Surrogate-model predictions

Formula	Space group	Case	Theory	Result
4H-SiC	-	Cl atom occupying a C site paired with F in place of one C atom	ML-estimated HSE06	binding energy (positive if they attract) (Cl_C(+2) + F_C(+1) → Cl_C–F_C(+3)) 0.51 eV
β-Ga2O3	C2/m	Zn on Ga's site next to interstitial Na	ML-predicted HSE06	charge-conserving binding energy for Zn_Ga(-1) + Na_i(+1) → Zn_Ga–Na_i(0) 0.72 eV
monoclinic HfO2	-	N_O-V_O pair	surrogate HSE06	binding energy for N_O(+4) + v_O(+2) → N_O–v_O(+6) -1.09 eV
InGaZnO4	P2/m	Nb on Zn's site next to interstitial O, an ordered alloy	ML-estimated HSE06	binding energy evaluated at mid-gap 0.43 eV
hexagonal La2O3	-	bromine on the oxygen site next to a W_La substitution	ML-HSE06	energy lowering upon pairing, Br_O(+1) + W_La(0) → Br_O–W_La(+1) 0.8 eV
hafnon (HfSiO4)	-	first-neighbour pair formed by Na on the Si sublattice and the C interstitial	surrogate HSE06	pair binding energy for a Fermi level at the valence band's top 0.86 eV
bixbyite In2O3	Ia-3	P replacing an O atom next to substitutional Zr on the In sublattice	ML-HSE06	pair binding energy (P_O(+3) + Zr_In(+1) → P_O–Zr_In(+4)) -1.12 eV
wurtzite AlN	-	Ge on Al's site next to P on Al's site	estimated HSE06	energy released by the reaction Ge_Al(-1) + P_Al(0) → Ge_Al–P_Al(-1) 1.22 eV
zinc-blende CdTe	F-43m	Na on Cd's site next to interstitial vanadium (V, which isn't a vacancy)	surrogate hybrid DFT (HSE06)	association energy (positive if bound) for Na_Cd⁻ + vanadium_i⁺ ⇌ (Na_Cd-vanadium_i)⁰ 0.53 eV
zinc-blende SiGe	F-43m	N interstitial beside a H atom at an interstitial site, an ordered alloy	ML-estimated HSE06	binding energy (positive if they attract) (H_i(+1) + N_i(-1) → H_i–N_i(0)) 1.97 eV
c-Si	-	substitutional O on the Si sublattice paired with an extra, interstitial N atom	ML-HSE06	binding energy with the Fermi level at the valence band's top 1.72 eV
rhombohedral LaAlO3	-	substitutional Cd on the La site and Sn at a site normally held by Al on neighbouring sites	estimated HSE06	pair binding energy at total charge +2 0.06 eV
diamond	-	nitrogen atom at an interstitial site beside a missing carbon atom	ML-predicted HSE06	equilibrium binding energy at the conduction band's bottom 4.31 eV
cubic BAs	F-43m	nearest-neighbor pair of substitutional Mo on the B sublattice and F in place of one As atom	ML-estimated HSE06	defect-pair binding energy for F_As(-1) + Mo_B(0) → F_As–Mo_B(-1) 2.68 eV
zinc-blende AlAs	-	C on Al's site next to Hf on Al's site	ML-predicted HSE06	charge-conserving binding energy for C_Al(+1) + Hf_Al(+1) → C_Al–Hf_Al(+2) -0.13 eV
wurtzite ZnO	-	nearest-neighbour pair of one F atom in an interstitial position and the B_Zn substitutional defect	surrogate HSE06	pair binding energy (B_Zn(+1) + F_i(0) → B_Zn–F_i(+1)) 0.74 eV
beta-Si3N4	-	1NN complex of an extra Be atom between lattice sites with one Si atom in place of a host N atom	ML-HSE06	Fermi-level-dependent binding energy at mid-gap 2.16 eV
tetragonal SrTiO3	I4/mcm	In at a site normally held by Ti with one Re atom in place of a host Ti atom as its nearest neighbour	estimated HSE06	energy lowering upon pairing, In_Ti(-1) + Re_Ti(0) → In_Ti–Re_Ti(-1) -0.04 eV
alpha-Al2O3	-	Cu at an interstitial site in the first coordination shell of O occupying one Al site	ML-predicted HSE06	charge-conserving binding energy for O_Al(0) + Cu_i(+1) → O_Al–Cu_i(+1) 2.06 eV
α-quartz SiO2	P3221	complex of an Ag_Si substitution and a Na atom at an interstitial site	surrogate HSE06	pair binding energy at total charge -1 2.85 eV
ZnTe	F-43m	In on Zn's site next to a vacancy of Zn	estimated HSE06	association energy for In_Zn(+1) + v_Zn(-2) → In_Zn–v_Zn(-1) 0.72 eV
bixbyite Y2O3	-	C_i-O_i complex	ML-estimated HSE06	complex binding energy for total charge +4 0.39 eV
cubic ZnSe	-	yttrium substituting for zinc beside a boron atom occupying a zinc site	ML-predicted HSE06	binding energy (positive if they attract) (B_Zn(-1) + Y_Zn(+1) → B_Zn–Y_Zn(0)) 0.67 eV
monoclinic ZrO2	P21/c	Al_Zr-Ta_Zr complex	estimated HSE06	E_B (neutral) 4 eV
rutile GeO2	-	Mg on Ge's site next to Sn on Ge's site	ML-estimated HSE06	binding energy (positive if they attract) (Mg_Ge(-2) + Sn_Ge(0) → Mg_Ge–Sn_Ge(-2)) 0 eV
cubic GaAs	-	Fe on the Ga sublattice immediately neighbouring an empty Ga lattice site	ML-estimated HSE06	binding energy (positive if they attract) (Fe_Ga(0) + v_Ga(0) + h⁺ → Fe_Ga–v_Ga(+1)) 0.34 eV
wurtzite GaN	P63mc	interstitial Ga atom with one Li atom in an interstitial position as its nearest neighbour	surrogate HSE06	binding energy of the complex formed via Ga_i(+1) + Li_i(+1) + 2 e⁻ → Ga_i–Li_i(0) 0.39 eV
orthorhombic Si2N2O	-	nearest-neighbour pair of interstitial Cu and substitutional S on the N site	surrogate HSE06	binding energy, neutral complex from neutral partners 2.78 eV
zinc blende InP	-	pair made of interstitial Li and interstitial vanadium	ML-estimated DFT-HSE06	binding energy (EF at the CBM, energy cost of separating the pair) 0.32 eV
hexagonal BN	-	complex of a Fe atom occupying a B site and Ge on the B site	ML-predicted HSE06	binding energy of the pair in charge state -2 -0.04 eV